Estimates, from a fitted model

# ML-estimated lattice constant a [Å]; ML-estimated mean atomic volume [Å^3]
cubic La2Hf0.37Zr1.63O7 (space group Fd-3m): 11.1 14.2
cubic Na0.25Li0.75H (space group Fm-3m): 5.04 10.0
cubic Pt0.93Ca0.07 (space group Fm-3m): 7.4 16.0
hexagonal F9Fe2Na3 (space group P-62c): 7.3 12.8
cubic Ag2AlTm (space group Fm-3m): 6.9 19.0
hexagonal Fe1.8Co0.2P (space group P-62m): 7.0 11.3
hexagonal ErNP (space group P63/mmc): 4.87 15.9
tetragonal Ba5CoO2W (space group P4/mmm): 8.3 33
Gd2SiN2O2 (space group P-3m1): 5.17 13.9
hexagonal Zr2Ba0.2Bi0.8C (space group P63/mmc): 4.18 19.1
cubic Ba2CrNbS6 (space group Fm-3m): 8.5 23
tetragonal AlO4Ti (space group I41md): 5.82 9.9
Cu2Gd2Si (space group P4/mbm): 7.3 19.7
LiAg3TiSe4 (space group P-43m): 6.04 24
cubic KMgS3Sc (space group P213): 5.22 23
La2FeNiO6 (space group R-3c): 5.47 11.7
rhombohedral AsBrCa2 (space group R-3m): 4.36 28
cubic CaP12Pd4 (space group Im-3): 8.7 16.9
HfCu2 (space group Fd-3m): 4.91 14.9
hexagonal CsH3Mg (space group P63/mmc): 4.64 17.6
cubic V0.885Fe0.103Cu0.009O0.0018 (space group Im-3m): 5.66 13.5
tetragonal TbRu2Si1.8Ga0.2 (space group I4/mmm): 4.30 16.4
cubic CoPt9 (space group Fm-3m): 7.1 14.7
trigonal Ag5F2InO8Sb2 (space group P3): 8.2 14.1
LuIrRu3 (space group Pm-3m): 3.98 15.7
tetragonal FeNiO3PSr2 (space group P4/nmm): 3.89 15.1
SnI (space group P42/ncm): 6.11 37
Fe0.441Si0.189Ni0.32Co0.05 (space group Fm-3m): 7.1 11.6
cubic OPdV (space group P213): 4.91 11.7
tetragonal B2Ce2Pd (space group P4/mbm): 7.0 17.5
cubic Tb4FeGa9.42Ge2.58 (space group Im-3m): 9.0 18.6
K2BiCl6 (space group P-3m1): 9.1 30